Within ML-r2SCAN, largely disordered LaRe on amorphous SiO2 (remark: a learned potential made the glass; this method failed a lab check) is found to have an effective work function of 2.9 eV.
Within ML-r2SCAN, FeNb on a-SiO$_{2}$ (remark: a learned potential made the glass; this method failed a lab check) is found to have an effective work function of 3.9 eV.
Within ML-r2SCAN, crystalline Au$_{3}$Ti on a-ZrO$_{2}$, with 2 O/nm² at the interface (remark: a learned potential made the glass; this method failed a lab check) is found to have an effective work function of 4.4 eV.
Within ML-r2SCAN, Au$_{3}$Ba on a-SiO$_{2}$ (remark: a learned potential made the glass; this method failed a lab check) is found to have an effective work function of 3.1 eV.
Within ML-r2SCAN, AlIr on a-ZrO$_{2}$, with 4.5 O/nm² at the interface (remark: a learned potential made the glass; this method failed a lab check) is found to have an effective work function of 4.4 eV.
Within ML-r2SCAN, IrV on a-HfO$_{2}$ (remark: a learned potential made the glass; this method failed a lab check) is found to have an effective work function of 4.2 eV.
V$_{3}$Ru on a-HfO$_{2}$ was studied in ML-r2SCAN (remark: a learned potential made the glass; this method failed a lab check), where its effective work function equals 3.9 eV.
Within ML-r2SCAN, crystalline LuZrN2 on amorphous ZrO2 (remark: a learned potential made the glass; this method failed a lab check) is found to have an effective work function of 3.4 eV.
Within ML-r2SCAN, largely disordered Ba$_{3}$Sr on a-ZrO$_{2}$ (remark: a learned potential made the glass; this method failed a lab check) is found to have an effective work function of 3.5 eV.
Within ML-r2SCAN, crystalline Mo$_{3}$AlC$_{4}$ on a-Al$_{2}$O$_{3}$, with 4.5 O/nm² at the interface (remark: a learned potential made the glass; this method failed a lab check) is found to have an effective work function of 4.3 eV.
Within ML-r2SCAN, crystalline MnPt on a-Al$_{2}$O$_{3}$ (remark: a learned potential made the glass; this method failed a lab check) is found to have an effective work function of 4.9 eV.
largely disordered Sc$_{3}$Ni on a-ZrO$_{2}$ was studied in ML-r2SCAN (remark: a learned potential made the glass; this method failed a lab check), where its effective work function equals 3.5 eV.
Within ML-r2SCAN, HfGa on a-ZrO$_{2}$ (remark: a learned potential made the glass; this method failed a lab check) is found to have an effective work function of 3.8 eV.
Ta$_{3}$Be on a-SiO$_{2}$ was studied in ML-r2SCAN (remark: a learned potential made the glass; this method failed a lab check), where its effective work function equals 4.0 eV.
largely disordered OsPb on a-HfSiO$_{4}$, with 7 O/nm² at the interface was studied in ML-r2SCAN (remark: a learned potential made the glass; this method failed a lab check), where its effective work function equals 4.9 eV.
InNb on a-ZrO$_{2}$ was studied in ML-r2SCAN (remark: a learned potential made the glass; this method failed a lab check), where its effective work function equals 4.0 eV.